Learned estimates of DFT results for real and hypothetical materials:

According to ML-r2SCAN+U, Ca4NiO6 [No. 167] (remark: without LO-TO splitting) has a highest zone-center phonon of 590 cm⁻¹.
According to ML-r2SCAN+U, Cr2(RuO4)3 [No. 167] (remark: without LO-TO splitting) has a highest zone-center phonon of 809 cm⁻¹.
According to ML-r2SCAN+rVV10, WBSe3 [No. 164] (remark: without LO-TO splitting) has a highest zone-center phonon of 778 cm⁻¹.
According to ML-r2SCAN+U, LiCrHB2O6 [C2/c] (remark: without LO-TO splitting) has a highest zone-center phonon of 2194 cm⁻¹.
According to ML-r2SCANh, ordered inverse spinel Zn2TiO4 (remark: without LO-TO splitting) has a highest zone-center phonon of 720 cm⁻¹.
At the ML-r2SCAN+U level, Cs3K3MnNiO8 [No. 1] (remark: without LO-TO splitting) shows a highest zone-center phonon of 787 cm⁻¹.
According to ML-r²SCAN, Y2ScNbO7 [No. 74] (remark: without LO-TO splitting) has a highest zone-center phonon of 838 cm⁻¹.
At the ML-r²SCAN level, Nd5InS8 [No. 82] (remark: without LO-TO splitting) shows a highest zone-center phonon of 279 cm⁻¹.
At the ML-r²SCAN level, SrAl4O7 [C2/c] (remark: without LO-TO splitting) shows a highest zone-center phonon of 954 cm⁻¹.
According to ML-HSE, PdO(TeO4) [No. 62] (remark: without LO-TO splitting) has a highest zone-center phonon of 859 cm⁻¹.
According to ML-r²SCAN, Cr2PtGa2 [No. 71] (remark: without LO-TO splitting) has a highest zone-center phonon of 253 cm⁻¹.
At the ML-r2SCAN+rVV10 level, Hg2W3MoSe8 [No. 164] (remark: without LO-TO splitting) shows a highest zone-center phonon of 335 cm⁻¹.
According to ML-r²SCAN, LuOF [No. 129] (remark: without LO-TO splitting) has a highest zone-center phonon of 564 cm⁻¹.
According to ML-r²SCAN, Ti9Ga3Se2 [No. 123] (remark: without LO-TO splitting) has a highest zone-center phonon of 354 cm⁻¹.
At the ML-r²SCAN level, Mg2CoH2 [No. 139] (remark: without LO-TO splitting) shows a highest zone-center phonon of 1422 cm⁻¹.
At the ML-r²SCAN level, GaHf2SbO8 [Immm] (remark: without LO-TO splitting) shows a highest zone-center phonon of 799 cm⁻¹.